- K$_{3}$BiSc$_{6}$Se$_{12}$ (P-3, trigonal): ML-r2SCAN+rVV10 elastic constant (C12) 26 GPa